Machine-learning estimates, not calculations

formula  symmetry  system  theory  complex binding energy (V$_\text{Si}^{3-}$ + Cu$_\text{i}^{1+}$ ⇌ (V$_\text{Si}$-Cu$_\text{i}$)$^{2-}$, > 0 is attractive) [eV]
α-quartz O$_2$Si  No. 154  vacancy–copper complex (V$_\text{Si}$–Cu$_\text{i}$)  estimated hybrid DFT (HSE06)  5.61